Learned estimates of DFT results for real and hypothetical materials.

NpGeBr6 (space group R-3m) | ML-r2SCAN+rVV10 | elastic shear modulus 8.6 GPa
Tl2ThTe3 (thallium thorium telluride) (space group P21/m) | ML-r2SCAN+rVV10 | elastic shear modulus 13.3 GPa
Ag11Hg6Ge6SbS24 (space group P1) | ML-r2SCAN+D4 | elastic shear modulus 13.9 GPa
Li4Sr3Ge2N6 (space group C2/m) | ML-r2SCAN | elastic shear modulus 59 GPa